# Neural-network predictions (not first-principles results)

Task: estimate the ML-r2SCAN+rVV10 result for Ce2Dy6Sb2As3N2 (space group C2/m).
Answer: R at λ = 450 nm 36.7 %

Q: What does ML-r2SCAN give for La$_3$Pd$_2$Ga$_9$ (space group Immm)?
A: The R at λ = 450 nm is 57.8 %.